Machine-learning estimates

ML-HSE06 run on monoclinic GaCeRbS₄ in #4 finished: predicted band gap = 1.84 eV
ML-HSE06 run on rhombohedral Zn₃LaAs₃ in #148 finished: predicted band gap = 1.07 eV
ML-HSE06 run on hexagonal OsCs₂O₃ in #194 finished: predicted band gap = 3.07 eV
ML-HSE06 run on hexagonal PdCuLi in #194 finished: predicted band gap = 0.00 eV